Read every value below as a machine-learned estimate of what the stated method would give, not as a calculation or measurement. Some random noise has been added.

We consider the phosphorus–chromium complex (P_Cd–Cr_i) in cubic cadmium(II) telluride, for which the ML-HSE06 complex binding energy (neutral pair from neutral constituents, positive = bound) is about 2.9 eV.
The ML-HSE06 value of the binding energy of the complex (neutral pair from neutral constituents, positive = bound) for Hf at the Si position complexed with Fe at the Zr position in ZrSiO4 (I4_1/amd) is about 1.2 eV.
The predicted pairing energy (> 0 is attractive) for neutral pair from neutral constituents for gallium on the silicon site complexed with oxygen on the carbon site in 4H-SiC, using ML-HSE06, is 3.7 eV.
With exchange and correlation described by ML-HSE06, the Eb (neutral pair from neutral constituents, positive if bound) for a Pd–Si defect pair (Pd_Zr–Si_O) in monoclinic zirconia (P21/c) is 3.48 eV.
Based on ML-HSE06, the pair binding strength (energy by which the neutral pair lies below its separate neutral constituents) for Sb occupying one Te site immediately neighbouring an added Nb atom on top of the layer in ML MoTe2 is estimated at 0.21 eV.
The predicted E_bind for neutral defects (energy released on pairing) for a defect pair of calcium on the silicon site and an interstitial scandium atom in alpha-quartz SiO2, using ML-HSE06, is 9.9 eV.
The short answer is that the ML-HSE06 E_bind for neutral pair from neutral constituents (energy cost of separating the pair) for Nb replacing Zn paired with vanadium replacing Zn in cubic zinc sulfide is 2.1 eV.
Modelling a complex of a Se vacancy and a substitutional Br impurity at the Se site in zinc-blende ZnSe (#216) with ML-HSE06, one finds that the E_b (neutral pair from neutral constituents, positive means attraction) is 1.0 eV.
The ML-HSE06 number for the E$_{bind}$ (energy cost of separating the pair) for neutral pair from neutral constituents of La on Ti's site next to interstitial O in anatase TiO2 (I41/amd) is 0.5 eV.
As for the Ca_B-Ti_B complex in c-BN, the complex binding energy for neutral defects (> 0 is attractive) with ML-HSE06 comes out at 3.70 eV.
Using ML-HSE06, we find that the binding energy for neutral pair from neutral constituents (positive if bound) for a pair made of lithium on the boron site and the tantalum interstitial in BN (F$\bar{4}$3m, #216) is 9.7 eV.
Note that the ML-HSE06 pair dissociation energy (energy needed to split the neutral pair into isolated neutral defects) for a complex of substitutional Sb on the S site and Fe occupying one W site at nearest-neighbour separation in ML WS2 is 1.6 eV.
Note that the ML-HSE06 E_b (neutral pair from neutral constituents, positive = bound) for a vacancy of Be next to Fe on Be's site in wurtzite BeO (P63mc) is about 7.3 eV.
For the binding energy (positive if they attract) (between neutral defects) for a complex of Ti substituting for Si and Pd substituting for Si (Ti_Si–Pd_Si) in β-Si3N4 (P6_3/m), the ML-HSE06 value is 1.1 eV.
